BaYAgTe2S in Cmcm by ML-r2SCAN+rVV10 → gap slope with pressure -56 meV/GPa